Estimates from a network trained on simulations for real and hypothetical materials

Ag2HgSnF8 [P2/m] / ML-r2SCAN shifted to the HSE06 gap / refractive index n (λ = 589 nm) 1.65
Zn$_{3}$Ga$_{6}$Te$_{4}$Se$_{8}$ [P$\bar{4}$2m, #111] / ML-r2SCAN+rVV10 shifted to the HSE06 gap / refractive index n (λ = 589 nm) 3.09
EuAl2Se2 [R-3m] / ML-r2SCAN shifted to the HSE06 gap / refractive index n (λ = 589 nm) 2.99
Li$_{5}$CuO$_{2}$Te [P$\bar{1}$, #2] / ML-r2SCAN shifted to the HSE06 gap / refractive index n (λ = 589 nm) 2.22
Sr$_{3}$B$_{2}$N$_{4}$ [Pnnm, #58] / ML-r2SCAN shifted to the HSE06 gap / refractive index n (λ = 589 nm) 2.03
Nd(HSO$_{4}$)$_{3}$ [P2$_{1}$/c, #14] / ML-r2SCAN shifted to the HSE06 gap / refractive index n (λ = 589 nm) 1.60
Ni$_{2}$GdTi$_{3}$(AsO$_{4}$)$_{6}$ [R3, #146] / ML-r2SCAN+U shifted to the HSE06 gap / refractive index n (λ = 589 nm) 1.91
CsInMo$_{2}$O$_{8}$ [P$\bar{3}$m1, #164] / ML-r2SCAN shifted to the HSE06 gap / refractive index n (λ = 589 nm) 1.81
Ca$_{3}$TcH$_{7}$ [P6$_{3}$/mmc, #194] / ML-r2SCAN shifted to the HSE06 gap / refractive index n (λ = 589 nm) 2.27
MgYCrS4 [Imma] / ML-r2SCAN shifted to the HSE06 gap / refractive index n (λ = 589 nm) 2.59
Ba3SrTc2N6 [P-1] / ML-r2SCAN shifted to the HSE06 gap / refractive index n (λ = 589 nm) 2.79
C10H18F2O8Zn [P21/c] / ML-r2SCAN+rVV10 shifted to the HSE06 gap / refractive index n (λ = 589 nm) 1.59
YbF$_{3}$ [Cmcm, #63] / ML-r2SCAN shifted to the HSE06 gap / refractive index n (λ = 589 nm) 1.51
BaCo6S4(PS4)4 [P-1] / ML-r2SCAN shifted to the HSE06 gap / refractive index n (λ = 589 nm) 3.00
KRaNa3AcH9 [P-1] / ML-r2SCAN shifted to the HSE06 gap / refractive index n (λ = 589 nm) 1.88
Mg$_{30}$NiTiO$_{32}$ [P4/mmm, #123] / ML-r2SCAN+U shifted to the HSE06 gap / refractive index n (λ = 589 nm) 1.73